Estimated by a model fitted to DFT

| formula | system | functional | binding energy evaluated at mid-gap [eV] |
|---|---|---|---|
| Si-I | complex of N at a Si site and a Li_i interstitial | ML-predicted HSE06 | 0.88 |